{"compound": "Ca6 Cu6 S10 Se5 U3", "space_group": "P2_1", "system": "temp. 300 K", "method": "ML-r2SCAN meta-GGA", "heat capacity weighted anharmonic linewidth percent of frequency": 3.92}